Estimated by a model fitted to DFT

Calculations on a film of fcc Pb(100) on vacancy-ordered double perovskite Cs2ZrCl6(110) with ML-predicted r2SCAN+rVV10 (remark: this method failed a lab check: work of separation) yield a work of interfacial separation of 0.19 J m-2. With ML-predicted r2SCAN+rVV10, we obtain for a film of L12 ScRh3(111) on cubic SrF2(111) (remark: this method failed a lab check: work of separation) a work of interfacial separation of 0.67 J m-2. Calculations on Cmcm Zr3AlN(001) on Cmcm CaTi2O4(010) with ML-predicted r2SCAN+rVV10 yield a work of interfacial separation of 2.75 J m-2. With ML-predicted r2SCAN+rVV10, we obtain for R-3m Bi(0001) on Immm Na2PtO2(001) (remark: this method failed a lab check: work of separation) a work of interfacial separation of 0.35 J m-2. With ML-predicted r2SCAN+rVV10, we obtain for Cmcm VB(001) on Fd-3m PrMg2(111) a work of interfacial separation of 3.09 J m-2. With ML-predicted r2SCAN+rVV10, we obtain for a film of TaN(10-10) [P-62m] on rhombohedral Ni3C(11-23) a work of interfacial separation of 4.22 J m-2. With ML-predicted r2SCAN+rVV10, we obtain for a film of body-centered tetragonal In(101) on ilmenite-type CaSnO3(0001) (remark: this method failed a lab check: work of separation) a work of interfacial separation of 0.63 J m-2. With ML-predicted r2SCAN+rVV10, we obtain for a film of α-Ta(110) on rhombohedral MgCN2(11-20) (remark: this method failed a lab check: work of separation) a work of interfacial separation of 1.5 J m-2. With ML-predicted r2SCAN+rVV10, we obtain for a film of orthorhombic Cu2SnTe3(010) on cubic Nb3Pt(110) a work of interfacial separation of 2.89 J m-2. Calculations on a film of cubic Sr3SnO(100) on λ-LaBO3(101) with ML-predicted r2SCAN+rVV10 (remark: this method failed a lab check: work of separation) yield a work of interfacial separation of 1.29 J m-2. With ML-predicted r2SCAN+rVV10, we obtain for a film of orthorhombic V3B4(001) on orthorhombic TaNi3(001) a work of interfacial separation of 4.88 J m-2. With ML-predicted r2SCAN+rVV10, we obtain for a film of cubic Cu3NbSe4(110) on cubic SrTiO3(110) a work of interfacial separation of 0.82 J m-2. Calculations on a film of tetragonal V3B2(110) on tetragonal Ta2Si(211) with ML-predicted r2SCAN+rVV10 yield a work of interfacial separation of 4.79 J m-2. With ML-predicted r2SCAN+rVV10, we obtain for a film of tetragonal LaOF(001) on orthorhombic LaOS(201) a work of interfacial separation of 1.32 J m-2. Calculations on a film of rhombohedral CaCN2(01-12) on tetragonal ZnGeP2(100) with ML-predicted r2SCAN+rVV10 yield a work of interfacial separation of 0.58 J m-2. With ML-predicted r2SCAN+rVV10, we obtain for a film of tetragonal Zr2Si(101) on orthorhombic ScGe(010) a work of interfacial separation of 2.19 J m-2.